Estimates from a network trained on simulations for materials that may not exist:

crystal; symmetry; case; functional; remark; result
tetragonal ordered Mg0.5Hg0.5Te; I-42d; Ba_Hg; ML-HSE06 hybrid DFT; further charges may be stable; (+1/0) thermodynamic transition level below the conduction band edge 1.63 eV
amorphous 58.4In2O3–18.6Ga2O3–12.4SnO2–10.6HfO2 (mol%); -; -; ML-r²SCAN+rVV10; a learned potential made the glass; mean bond length 2.102 Å
monoclinic Ag8Cu7InGa16S32; Cm; -; ML-r²SCANh; -; net spin moment 0.000 μB/atom
rhombohedral In(NH3)3(CN)3; R-3; -; ML-r²SCAN+rVV10; -; CB1–CB2 separation 1.20 eV
orthorhombic Mg2Nb3Ge24BiPt6; Pnma; -; ML-r2SCAN meta-GGA; -; real dielectric function ε_1(633 nm) 11.3
HgNp(PO4)2; C2/m; -; ML-r2SCAN meta-GGA; -; hydrostatic bulk modulus 39 GPa
rhombohedral KLi6SbO6; R-3m; -; ML-r2SCAN meta-GGA; -; formation energy per atom including spin-orbit coupling -2.03 eV atom⁻¹
cubic TaCrGeHg; F-43m; -; ML-r2SCAN meta-GGA; -; electronic density of states N(E_F) with SO coupling 0.365 per eV per atom
Ge0.65625Si0.34375/Ga0.5Al0.5As heterojunction (substrate: Si0.5Ge0.5(110)); -; -; ML-HSE06 + SOC; -; predicted energy gap of Si0.34375Ge0.65625 0.87 eV
trigonal GaTi6O3; P-3m1; -; ML-r2SCAN meta-GGA; -; electronic density of states at the Fermi level N(E_F) 0.419 per eV per atom
I41/a SrZnF4(001) on Fm-3m HfO2(111); -; -; ML-r²SCAN+rVV10 with HSE06 band edges; -; conduction band offset ΔE_c (positive if lower in HfO2) -0.35 eV
monoclinic Gd2OTe2; P21/c; -; ML-r2SCAN meta-GGA; -; elastic constant C13 43 GPa